{"compound": "C6H12PN3", "space_group": "R3m, no. 160", "method": "ML-r2SCAN", "mean lattice thermal conductivity with one isotope of each element at 300 K by the Boltzmann equation in r2SCAN [W/(m K)]": 1.86}
{"compound": "ScS(100) [Fm-3m]/Mg3Sb2(10-11) [P-3m1] interface, fit 2", "method": "ML-r²SCAN+rVV10 with HSE06 band edges", "remark": "this method failed a lab check", "electron barrier [eV]": -0.10}
{"compound": "amorphous Ta43Al28Co17Si12 oxide", "method": "ML-r²SCAN+rVV10", "remark": "a learned potential made the glass", "Young's modulus [GPa]": 97}
{"compound": "AlSi", "space_group": "P-31m, no. 162", "method": "ML-r2SCAN", "bulk modulus [GPa]": 81}